Machine-learning estimates, not calculations

{"compound": "HfZrO4", "space_group": "Pc", "system": "nearest-neighbour configuration of a single Sr atom replacing Hf and Ti on the Hf sublattice, an ordered alloy", "method": "estimated HSE06", "reaction energy gain for Sr_Hf(+1) + Ti_Hf(0) → Sr_Hf–Ti_Hf(+1) [eV]": 0.64}
{"compound": "monoclinic HfO2", "system": "Ag on Hf's site next to F on O's site", "method": "ML-HSE06", "remark": "shallow levels aren't counted", "-1/-2 thermodynamic level (from VBM) [eV]": 1.79}
{"compound": "diamond cubic silicon", "space_group": "Fd-3m, cubic", "system": "interstitial C next to interstitial vanadium", "method": "estimated HSE06", "remark": "shallow levels aren't counted", "acceptor ionization energy (-/0) [eV]": 1.06}
{"compound": "α-quartz SiO2", "space_group": "P3221", "system": "single H interstitial and a single Si vacancy on neighbouring sites", "method": "ML-predicted HSE06", "association energy for v_Si(-1) + H_i(+1) → v_Si–H_i(0) [eV]": 3.61}
{"compound": "SiC", "system": "F_i in charge state +1, 3C", "method": "ML-r2SCAN", "hopping barrier for long-range diffusion [eV]": 2.35}
{"compound": "m-ZrO2", "system": "substitutional Hf on the Zr sublattice beside substitutional Ba on the Zr sublattice", "method": "ML-predicted HSE06", "remark": "shallow levels aren't counted", "ε(0/-2) referenced to the valence band edge [eV]": 1.59}
{"compound": "alpha-Al2O3", "system": "Ta substituting for Al next to a Cu atom at an interstitial site", "method": "ML-predicted HSE06", "binding energy (attraction positive) for Ta_Al(+2) + Cu_i(+2) → Ta_Al–Cu_i(+4) [eV]": -1.32}
{"compound": "monoclinic Ga2O3", "system": "Se_O substitutional defect as a nearest neighbour of B at a site normally held by Ga", "method": "surrogate HSE06", "binding energy at E_F = the host's own trapped hole's level [eV]": 1.35}